Compound; Symmetry; System; Functional; Isotopically pure lattice thermal conductivity [W/(m K)]
CaTiO3; P21/m; at 300 K; ML-r2SCAN; 7.9